## ScCoMn4 (space group Pm), (001) surface
ML-DFT (r2SCAN) results
γ$_{surf}$: 1.87 J/m^2

## yttrium(0001) on dinickel silicide (101)
ML-r2SCAN+rVV10 results
remark: this method failed a lab check
separation work: 3.70 J/m^2

## vanadium pentachloride (space group P3$_1$12)
ML-r2SCAN+rVV10 results
average electron effective mass: 4.2 m_0

## melt-quenched amorphous AlYSiBO$_x$ (Al:Y:Si:B = 38:29:20:13)
ML-r2SCAN+rVV10 results
remark: a learned potential made the glass
modulus of elasticity: 101 GPa

## β-Ga$_2$O$_3$(001) with a TaPt$_2$ overlayer
ML-DFT (r2SCAN) results
interface energy: 1.47 J/m^2

## melt-quenched amorphous Pd–Ge–Sb–Te (39 at.% Pd, 19 at.% Ge, 18 at.% Sb and 24 at.% Te)
ML-r2SCAN+rVV10 results
remark: a learned potential made the glass
E$_{form}$: -0.17 eV per atom

## tetragonal neodymium oxytelluride (103)/tetragonal CZTS(001) junction
ML-r2SCAN+rVV10 results
remark: this method failed a lab check
ideal work of separation (W$_{sep}$): 1.10 J/m^2

## two-layer LaBr$_3$
ML-r2SCAN+rVV10 results
remark: this method failed a lab check
work of adhesion (W$_{ad}$): 0.286 J/m^2

## fcc gold, dilute-limit Sn incorporation
ML-DFT (r2SCAN) results
solution enthalpy referenced to the pure solute element: 0.10 eV

## selenium (space group R$\bar{3}$), (10$\bar{1}$0)-oriented surface
ML-r2SCAN+D4 results
E$_{vac}$ − E$_{VBM}$: 5.38 eV

## In0.6875Al0.0625Ga0.25As/AlAs0.625Sb0.375 on InP(001)
ML-HSE06 with spin–orbit coupling results
remark: this method failed a lab check
valence band step from the second layer to the first layer: 0.09 eV

## Ca$_{0.5}$Pb$_{0.5}$HfO$_3$/KNb$_{0.5}$Sb$_{0.5}$O$_3$ heterojunction, (001) orientation, at the in-plane lattice constant of YSc$_{0.25}$In$_{0.75}$O$_3$
an ML model of a dielectric-dependent hybrid with spin–orbit coupling results
remark: this method failed a lab check
valence band step from the second layer to the first layer: 1.26 eV